# Learned estimates of DFT results for known or invented materials (not calculations)

- Pd4PbSi3 [Pm]: ML-DFT-r2SCAN intensity reflection coefficient at 633 nm 54 %